ML estimates for known or invented materials (not first-principles results):

## CuMgS2 (copper magnesium sulfide) (I-42d, tetragonal), (211)-oriented surface
ML-DFT-r2SCAN results
surface energy σ: 0.57 J/m²

## CdZn2Se3 (cadmium zinc selenide) (Cmc21, orthorhombic), (110)-oriented surface
ML-DFT-r2SCAN results
surface energy σ: 0.35 J/m²

## Tl4Ge3Pb3Cl16(001) surface (P-4n2, tetragonal)
ML-r2SCAN+rVV10 results
surface energy σ: 0.23 J/m²

## Ti2SiC (P63/mmc), (0001) surface
ML-r2SCAN+rVV10 results
surface energy σ: 2.83 J/m²

## Ir3F4 (P63/m), (10-10) surface
ML-DFT-r2SCAN results
surface energy σ: 0.16 J/m²

## La2Ti3VGa2Ge13 (P2), (11-2) surface
ML-DFT-r2SCAN results
surface energy σ: 1.04 J/m²

## Ta11PtGe24 (C2), (110) surface
ML-DFT-r2SCAN results
surface energy σ: 1.40 J/m²

## Er-Zr-Mg compound ErZr2Mg9 (R-3m, rhombohedral), (01-12)-oriented surface
ML-DFT-r2SCAN results
surface energy σ: 1.06 J/m²